Read every value below as a machine-learned estimate of what the stated method would give, not as a calculation or measurement. Some random noise has been added.

Note that the estimated r2SCAN+rVV10 relaxed work of adhesion for an interface holding P at a coverage of 2/3 ML between Cu3Au(111) and rock salt-type SrO(001) (remark: this method failed a lab check: a work of adhesion's change between two substrates) is 0.6 J/m2.
Applied to the Al(001)/rock salt-type NaF(110) interface with 5.6 O atoms per square nanometre (remark: not checked against measurements), estimated r2SCAN gives the relaxed interfacial work of separation as 1.11 J/m2.
Property: relaxed work of separation (cost per unit area of detaching the film, with the impurity on the more favourable face); system: Au(111) bonded to X2 oxyorthosilicate-type Y2SiO5(-111) with F at a dose of 2.6e14 cm^-2 in between (remark: not checked against measurements); estimated r2SCAN value: about 0.53 J/m2.
With exchange and correlation described by estimated r2SCAN, the interfacial work of separation for an overlayer of Au(001) on B-ended NbB2(0001) (aluminium diboride structure) with 10.0 H atoms per square nanometre at the buried interface (remark: not checked against measurements) is about 0.5 J/m².
For a system consisting of an overlayer of Ru(0001) on anti-CdI2-type Ta2C(01-12) with Zr at 9.9 atoms per nm² at the buried interface (remark: not checked against measurements), the estimated r2SCAN work of separation is 3.7 J/m2.
Estimated r2SCAN+rVV10 puts the relaxed interfacial work of separation for Nb(110) on HfSiO4(101) (zircon structure) with an amount of Mg equivalent to 2/3 ML trapped beneath the film (remark: this method failed a lab check: a work of adhesion's change between two substrates) at 2.0 J/m2.
For Sn(100) on Si3N4(0001) (β-silicon nitride structure) with Al at a coverage of 0.81 ML where the two meet (remark: this method failed its lab check), the estimated r2SCAN+rVV10 relaxed interfacial work of separation is 1.44 J/m².
The table lists the estimated r2SCAN+rVV10 work of adhesion (energy per area to part the interface into relaxed surfaces, leaving the impurity where the energy is lower) for the interface between W(110) and Ti5Si3(10-10) (Mn5Si3 structure) containing a sheet density of 1.3e15 O atoms per cm² (remark: this method has passed no lab check, and failed one on pairs that react) as 1.7 J/m2.
For reference, the estimated r2SCAN relaxed separation work (lower of the values for leaving the impurity on the film or on the substrate) for the Cu(111)/WSi2(001) (molybdenum disilicide structure) interface after the addition of C at an areal density of 10.9 nm^-2 (remark: not checked against measurements) is 1.16 J/m2.
We consider the Pb(001)/WSi2(110) (molybdenum disilicide structure) stack with 1.08 ML of F between the layers (remark: not checked against measurements), for which the estimated r2SCAN relaxed work of separation is 0.6 J/m2.
Estimated r2SCAN+rVV10 relaxed work of separation for Sn(100) in contact with fluorite-type CeO2(111) across an interface containing C at a dose of 1.1e15 cm^-2 (remark: this method failed a lab check: a work of adhesion's change between two substrates): 0.6 J/m2.
What does estimated r2SCAN give for the relaxed separation work (lower of the values for leaving the impurity on the film or on the substrate) of WO3(010) (monoclinic tungsten trioxide structure) coated with Pt(001), with F at an areal density of 3.6 nm^-2 at the boundary (remark: not checked against measurements)? 0.82 J/m².
In this work, the relaxed work of separation (impurity left on the energetically preferred surface) for the Ga(010)/NaF(001) (rock salt structure) junction incorporating a sheet density of 4.8e14 Cr atoms per cm² (remark: not checked against measurements) at the estimated r2SCAN level is 0.1 J/m2.
The short answer is that the estimated r2SCAN film-substrate work of separation (including relaxation, with the impurity remaining on the surface where it is more stable) for the Pd(001)/rutile-type RuO2(101) stack with 1.3e15 atoms/cm² of Mg between the layers (remark: not checked against measurements) is 2.10 J/m².
Modelling an interface holding 9.3 atoms/nm² of C between CuPd(110) and rock salt-type VN(001) (remark: this method has passed no lab check, and failed one on pairs that react) with estimated r2SCAN+rVV10, one finds that the separation energy per unit area (after relaxation, impurity kept on the side that minimizes the energy) is 1.7 J/m².
With estimated r2SCAN, the relaxed adhesion energy (work per area to split the interface, minimized over which surface keeps the impurity) for the Tl(0001)/Mo2C(110) (ζ-Fe2N structure) boundary decorated with a sheet density of 1.1e15 S atoms per cm² (remark: not checked against measurements) is 0.77 J/m2.
Density functional theory with estimated r2SCAN+rVV10 puts the relaxed work of adhesion for Sb(0001) on Si-ended W5Si3(110) (W5Si3 structure) with Cl at 1.25 monolayer coverage between them (remark: this method has passed no lab check, and failed one on pairs that react) at about 0.5 J/m².
For an overlayer of Ir(111) on MoB2(01-12) (rhombohedral MoB2 structure) with S at an areal density of 8.1 nm^-2 at the buried interface (remark: not checked against measurements), the relaxed separation work (lower of the values for leaving the impurity on the film or on the substrate) at the estimated r2SCAN level of theory is about 0.6 J/m².
